Approximate values: calculated results with some random noise added.

Density functional theory with approximate HSE puts the binding energy for Fermi level at the conduction band minimum (energy released on pairing) for the Ca_Al-H_i complex in aluminum nitride (AlN) at about -0.07 eV.
Note that the approximate r2SCAN (Ansatz, on a learned potential's structure, mesh ang: 32) GB segregation energy E_seg per defect for the Rh Σ13(320) GB with interstitial S (site 1), substitutional Si (expanded site) and substitutional P (compressed site) is about -0.9 eV.
Within approximate r²SCAN, the energy of the lowest-lying structure found with net charge +1 and pair distance 4.46 Å, referenced to the closest pair for F on O's site next to Ti on Hf's site in HfO2 (Pca21) comes to about 0.0 eV.
Going by approximate HSE, the binding energy for neutral pair from neutral constituents (energy released on pairing) for the As_Ge-F_i complex in germanium (Ge) should be 0.97 eV.
We consider O_i in corundum (alumina), for which the approximate HSE metastable (2−/−) level relative to the valence band maximum is 4.32 eV.
Density functional theory with approximate HSE puts the binding energy for neutral pair from neutral constituents (energy released on pairing) for Zr on Hf's site next to a vacancy of Hf in monoclinic HfO2 (P21/c) (remark: the host may rearrange around Zr_Hf–v_Hf(0); the host may rearrange around v_Hf(0)) at about -0.39 eV.
